## PtSi on ZnO(000-1)
ML-r²SCAN with HSE06 band edges results
remark: this method failed a lab check
electron barrier: 0.26 eV

## 4H-SiC(000-1)–PdSb interface
ML-r²SCAN with HSE06 band edges results
remark: this method failed a lab check
electron barrier: 1.31 eV